Note: every value here is a machine-learned estimate of the named method's result; none was calculated or measured. Some random noise has been added.

When the Sc_i defect sitting between the Hf film and the Si(110) surface (remark: an idealized interface) is treated with ML-predicted r²SCAN, the segregation energy (energy change on moving the dopant from inside the semiconductor to its most stable interface site) is about -2.3 eV.
Property: E_bind (neutral pair from neutral constituents, positive if bound); system: a Mg substitutional on Ge neighboring a Se substitutional on Ge in zinc-blende SiGe (atomically ordered alloy); ML-predicted HSE value: 1.8 eV.
As for the B–Mn complex (B(N)–Mnᵢ) in sinoite (Si₂N₂O), the pair binding energy (positive = bound) for neutral pair from neutral constituents with ML-predicted HSE comes out at about 5.01 eV.
The predicted E_b for neutral pair from neutral constituents (energy released on pairing) for a complex of Nb at the Ti position and As at the Ti position in anatase titanium(IV) oxide (I4_1/amd, #141), using ML-predicted HSE, is about 0.2 eV.
If you need the binding energy (positive if they attract) (between neutral defects) for Se<sub>Ge</sub>–Br<sub>Ge</sub> in α-germanium, ML-predicted HSE gives 2.0 eV.
For reference, the ML-predicted HSE pair binding energy (neutral pair from neutral constituents, positive = bound) for vanadium at a substitutional site next to As at a substitutional site in Ge is 1.0 eV.
Density functional theory with ML-predicted r²SCAN puts the segregation energy (negative when the best interface site is more stable than a site inside the semiconductor) for one Mo atom in an interstitial position at the junction of Y2In and Si(111) (remark: an idealized interface) at -1.1 eV.
As for a single Au interstitial located at the Si(110)/V (bcc) boundary (remark: an idealized interface), the segregation energy (final minus initial energy as the dopant leaves the semiconductor interior for the best interface site) with ML-predicted r²SCAN comes out at -2.4 eV.
The ML-predicted r²SCAN best-site segregation energy (interface minus semiconductor interior) for an interface between NbCr2 and Si(111) containing an interstitial Zr atom (remark: an idealized interface) is about -2.5 eV.
We report the ML-predicted r²SCAN bulk-to-interface transfer energy (dopant energy at the best interface site minus that in the semiconductor) for the Se-on-Si substitution at an interface site in the Ni2Ge (Co2Si type)/Si(110) stack (remark: an idealized interface) as -1.96 eV.
Using ML-predicted HSE, we find that the overall binding energy for a cluster of two Ga and two Te substituted next to a vacancy in diamond-cubic Ge (remark: all defects neutral) is 5.82 eV.
For an extra S atom between lattice sites at the interface between Hf0.5Zr0.5O1.45N0.36 and Si(100) (remark: an idealized interface; a learned potential made the glass), the interfacial segregation energy expected from ML-predicted r²SCAN is -1.77 eV.
The table lists the ML-predicted r2SCAN+rVV10 impurity-modified work of separation for the Rh(111)/La2SiO5(100) boundary decorated with Cl at an areal density of 9.5 nm^-2 (remark: this method failed a lab check: a work of adhesion's change between two substrates) as about 1.0 J m-2.
Our ML-predicted r²SCAN estimate of the segregation energy (minimum dopant energy over interface sites minus its energy within the semiconductor) for the P-on-Ge substitution located at the Ge(100)/Mo boundary (remark: an idealized interface) is -1.4 eV.
For the defect in diamond cubic Si (Fd-3m) made by adding the F_i defect to the vacancy-dopant cluster Sn2V, the interstitial detachment energy (cost of moving the added interstitial far from the cluster, all species neutral) expected from ML-predicted HSE is 2.2 eV.
Using ML-predicted r²SCAN, we find that the segregation energy (final minus initial energy as the dopant leaves the semiconductor interior for the best interface site) for the Hf_i defect at the interface of Ge(100) with an overlayer of Ni2Ge (remark: an idealized interface) is -3.1 eV.
